# ML estimates for possibly hypothetical materials

With ML-DFT-r2SCAN, we obtain for sulfur in aluminum at 750 K a Gibbs free energy of grain boundary segregation of -1.03 eV.
With ML-DFT-r2SCAN, we obtain for gold in copper at 500 K a Gibbs free energy of grain boundary segregation of -0.33 eV.
With ML-DFT-r2SCAN, we obtain for Na in Au at 650 K a Gibbs free energy of grain boundary segregation of -0.23 eV.
With ML-DFT-r2SCAN, we obtain for thallium in copper at 850 K a Gibbs free energy of grain boundary segregation of -0.72 eV.
With ML-DFT-r2SCAN, we obtain for tellurium in copper at 650 K a Gibbs free energy of grain boundary segregation of -0.94 eV.
With ML-DFT-r2SCAN, we obtain for tellurium in aluminum at 900 K a Gibbs free energy of grain boundary segregation of -1.07 eV.
With ML-DFT-r2SCAN, we obtain for gold in platinum at 700 K a Gibbs free energy of grain boundary segregation of -0.15 eV.
With ML-DFT-r2SCAN, we obtain for potassium in nickel at 800 K a Gibbs free energy of grain boundary segregation of -1.98 eV.
With ML-DFT-r2SCAN, we obtain for rhenium in nickel at 400 K a Gibbs free energy of grain boundary segregation of -0.16 eV.
With ML-DFT-r2SCAN, we obtain for technetium in tantalum at 650 K a Gibbs free energy of grain boundary segregation of -0.18 eV.
With ML-DFT-r2SCAN, we obtain for titanium in copper at 800 K a Gibbs free energy of grain boundary segregation of -0.42 eV.
With ML-DFT-r2SCAN, we obtain for Au in Ir at 550 K a Gibbs free energy of grain boundary segregation of -0.71 eV.